Approximate values from a learned model for materials that may not exist:

We ran ML-r2SCAN+rVV10 with HSE06 band edges on Pm-3m LaZn(110) on P-4m2 AlInAs2(100) [zincblende (110)] (remark: this method failed a lab check) and found that its n-type Schottky barrier height is 0.42 eV. We ran ML-r2SCAN+rVV10 with HSE06 band edges on a Be(0001)/B2O3(01-11) stack (remark: this method failed a lab check) and found that its n-type Schottky barrier height is 3.51 eV. When a V2C(110)/AgCu2PS4(110) stack is calculated with ML-r2SCAN+rVV10 with HSE06 band edges (remark: this method failed a lab check), the n-type Schottky barrier height is 1.62 eV. When a CoSi(100)/Nb2O5(001) stack is calculated with ML-r2SCAN+rVV10 with HSE06 band edges (remark: this method failed a lab check), the n-type Schottky barrier height is 0.40 eV. When a PdHg(101)/Cu3NbSe4(100) stack is calculated with ML-r2SCAN+rVV10 with HSE06 band edges (remark: this method failed a lab check), the n-type Schottky barrier height is 0.84 eV. When a Nb2B3(010)/Y2GeO5(10-1) stack is calculated with ML-r2SCAN+rVV10 with HSE06 band edges (remark: this method failed a lab check), the n-type Schottky barrier height is 1.30 eV. We ran ML-r2SCAN+rVV10 with HSE06 band edges on Fm-3m YSb(100) on P3221 SiO2(01-11) (remark: this method failed a lab check) and found that its n-type Schottky barrier height is 3.20 eV. We ran ML-r2SCAN+rVV10 with HSE06 band edges on a V3Sb(111)/BeSe(110) stack (remark: this method failed a lab check) and found that its n-type Schottky barrier height is 1.30 eV.